Within ML-r²SCAN+rVV10, Si28.1P3.3Al1.7O66.9 glass (remark: a learned potential made the glass) is found to have a density of 2.26 g/cm³.
MgCaSi glass (atomic ratio Mg:Ca:Si = 19:12:69) was studied in ML-DFT-r2SCAN (remark: a learned potential made the glass), where its density equals 2.76 g/cm³.
Within ML-DFT-r2SCAN, glassy TaNiLuB (atomic ratio Ta:Ni:Lu:B = 58:11:9:22) (remark: a learned potential made the glass) is found to have a density of 13.96 g/cm³.
InTeSe glass (atomic ratio In:Te:Se = 27:13:60) was studied in ML-r²SCAN+rVV10 (remark: a learned potential made the glass), where its density equals 5.36 g/cm³.